Neural-network predictions for possibly hypothetical materials

We ran ML-r2SCAN+rVV10 on amorphous 73.5Al₂O₃-23SiO₂-3.5Y₂O₃ (mol%) (remark: a learned potential made the glass) and found that its Young's modulus is 143 GPa.